Machine-learning estimates, not calculations

P6/mmm ScB2(10-11) on P63/mmc CrSb(10-10) / ML-estimated r²SCAN+rVV10 / work of interfacial separation: 1.93 J m-2
TaS₃(10-1) (P2₁/m) on top of MnF₂(100) (P4₂/mnm) / ML-estimated r²SCAN+rVV10 (remark: this method failed a lab check: work of separation) / work of interfacial separation: 0.39 J m-2
YRh₂(110) (Fd-3m) on top of HfO₂(001) (P4₂/nmc) / ML-estimated r²SCAN+rVV10 (remark: this method failed a lab check: work of separation) / work of interfacial separation: 1.99 J m-2
SrPd₂(100) (Fd-3m) on top of Ca₂ZnN₂(001) (I4/mmm) / ML-estimated r²SCAN+rVV10 (remark: this method failed a lab check: work of separation) / work of interfacial separation: 1.23 J m-2
I4/mmm Cs2HgO2(001) on Fd-3m Ge(110) / ML-estimated r²SCAN+rVV10 / work of interfacial separation: 0.29 J m-2
Pd(001) on N-ended TaN(10−12) (tungsten carbide structure) / ML-estimated r²SCAN+rVV10 (remark: this method has passed no lab check, and failed one on pairs that react) / work of separation (WoS): 2.45 J m-2
Cd(10-11) (P6₃/mmc) on top of Ir₃Si₄(100) (Pnma) / ML-estimated r²SCAN+rVV10 / work of interfacial separation: 2.13 J m-2
film of CoAl(110) on Ti-terminated Ti₂AlN(0001) (211 MAX structure) / ML-estimated r²SCAN+rVV10 (remark: this method has passed no lab check, and failed one on pairs that react) / work of separation (WoS): 5.04 J m-2
Er₂O₂Se(0001) (P-3m1) on top of Rb₂CaH₄(001) (I4/mmm) / ML-estimated r²SCAN+rVV10 / work of interfacial separation: 0.26 J m-2
Nb(111) (Im-3m) on top of PtCoO₂(0001) (R-3m) / ML-estimated r²SCAN+rVV10 / work of interfacial separation: 6.05 J m-2
film of CuZn(110) on AlF₃(01−12) (rhombohedral trifluoride structure) / ML-estimated r²SCAN+rVV10 (remark: this method failed a lab check: a work of adhesion's change between two substrates) / work of separation (WoS): 0.28 J m-2
CdSnP₂(101) (I-42d) on top of BaZnOS(110) (Cmcm) / ML-estimated r²SCAN+rVV10 / work of interfacial separation: 0.99 J m-2